# Surrogate-model predictions for known or invented materials (not calculations)

[ML-r²SCAN] Co11Ge in P4/mmm: G = 81 GPa
[ML-r²SCAN] BaGe7N10 in Pc: G = 72 GPa
[an ML model of a learned potential] a-Ta0.52Si0.29La0.19Ox: density = 5.74 g/cm³
[ML-r²SCAN+rVV10] a-Te0.71La0.16As0.13 (remark: a learned potential made the glass): density = 5.66 g/cm³